Surrogate-model predictions

At the ML-predicted HSE06 level, a Ta atom occupying a Hf site next to W at a Hf site in HfZrO4 (Pc) (an ordered alloy) shows a binding energy (positive if they attract) (Fermi level at the conduction band's bottom) of -0.92 eV.